Predictions of a model fitted to DFT for materials that may not exist:

1. In0.5Al0.1875Ga0.3125As/In0.8125Al0.1875As on GaSb(001): ML-HSE06 + SOC (remark: this method failed a lab check) hole barrier from In0.5Al0.1875Ga0.3125As into In0.8125Al0.1875As 0.11 eV
2. a-Ti-Ta-Pb-Si-O (cation ratio Ti:Ta:Pb:Si = 45:31:14:10): ML-r2SCAN+rVV10 (remark: a learned potential made the glass) Young's modulus E 82 GPa
3. orthorhombic Ni4Ga3Na8BF28 (space group #74): ML-r2SCAN+U E_f -2.87 eV per atom
4. rhombohedral Zr2FeBaN4 (space group #148): ML-r2SCAN bare plasma frequency ω_pl 1.50 eV
5. orthorhombic RuLa5Te2 (space group #55): ML-r2SCAN+rVV10 bulk modulus B 52 GPa
6. amorphous indium-germanium-selenium-sulfur (14 at.% In, 9 at.% Ge, 53 at.% Se and 24 at.% S): ML-r2SCAN+rVV10 (remark: a learned potential made the glass) mass density 4.22 g/cm³
7. (001) tetragonal PdSnTiY2 surface (space group #123): ML-r2SCAN E_surf 1.20 J/m2
8. AgBSeTe (space group I212121), temperature: 300: ML-r2SCAN isotropic average of the lattice thermal conductivity tensor at 300 K without isotopic disorder (phonon Boltzmann equation, r2SCAN meta-GGA) 0.76 W m-1 K-1
9. P-421m BaS3(001) on Pm-3m BaSnO3(100), fit 2: ML-r2SCAN+rVV10 with HSE06 band edges hole barrier from BaS3 into BaSnO3 0.80 eV
10. monoclinic PtMn5 (space group #12): ML-r2SCAN bare plasma frequency ω_pl 3.52 eV
11. amorphous SiO2/HfO2 with a mixed-oxide dipole layer (50% V, 50% Y): ML-r2SCAN (remark: a learned potential made the glass; this method failed a lab check; the HfO2 is largely crystalline) change in threshold voltage -0.237 V
12. (10-1) monoclinic ErNa3Br6 surface (space group #14): ML-r2SCAN+rVV10 (remark: 4f levels left out) ionisation energy 7.13 eV
13. rhombohedral ZnCaSe2 (space group #160), single Ca ↔ Zn site swap, charge: 0: ML-r2SCAN+rVV10 formation energy of a pair of neighbouring anti-site defects 0.37 eV
14. Si0.28125Ge0.71875/Si0.5Ge0.5 on Ge(110): ML-HSE06 + SOC (remark: this method failed a lab check) hole barrier from Si0.28125Ge0.71875 into Si0.5Ge0.5 0.14 eV
15. orthorhombic Al2Y2GeS8 (space group #36): ML-r2SCAN (remark: without LO-TO splitting) maximum zone-center phonon frequency (no LO-TO splitting) 509 cm-1
16. a-Al-P-O (cation ratio Al:P = 62:38): ML-r2SCAN+rVV10 (remark: a learned potential made the glass) Young's modulus E 90 GPa